# A fitted model's guesses for real and hypothetical materials

C$_{28}$H$_{34}$N$_{4}$O$_{2}$ (P$\bar{1}$, #2), migration of the C vacancy, ion charge: 2, path: the easiest by ML-HSE06 on a learned potential's paths => migration barrier 1.06 eV
CsMnScSe$_{3}$ (Cmcm, #63) by ML-DFT-HSE06 => estimated band-gap energy 2.57 eV
Bi$_{3}$Ru/a-SiO$_{2}$ stack by ML-DFT-r2SCAN (remark: a learned potential made the glass; this method failed a lab check) => WF_eff 3.96 eV
Na$_{4}$Ga$_{2}$O$_{5}$ (P2$_{1}$/c, #14) by ML-DFT-HSE06 => estimated band-gap energy 4.16 eV
La$_{4}$BiO$_{4}$I (Cmmm, #65) by ML-DFT-r2SCAN => heat of formation -3.10 eV per atom
amorphous Sn50As21Bi5S24 by ML-r²SCAN+rVV10 (remark: a learned potential made the glass) => dens. 5.40 g/cc
AcTi3Zn2 (P6/mmm), (21-31) surface by ML-DFT-r2SCAN => workfunction 3.37 eV
Rb$_{8}$P$_{3}$O$_{12}$(SbO$_{4}$) (P$\bar{1}$, #2) by ML-DFT-r2SCAN => modulus of rigidity (G) 12.6 GPa
Ca$_{4}$Mg$_{2}$Fe$_{2}$Ni$_{3}$Ir$_{4}$ (Pm$\bar{3}$m, #221) by ML-DFT-r2SCAN => modulus of rigidity (G) 45.1 GPa
SrMnS2 (C2/m) by ML-DFT-r2SCAN => estimated band-gap energy 2.17 eV
calcium thiocyanate (Ca(SCN)$_{2}$) (I4/mmm, #139) by ML-DFT-HSE06 => estimated band-gap energy 4.44 eV
Ba(SbF$_{6}$)F (P$\bar{1}$, #2), F vacancy, in the growth that favours it most by ML-r²SCAN with HSE06 band edges (remark: further charges may be stable) => formation energy with the Fermi level at midgap 0.36 eV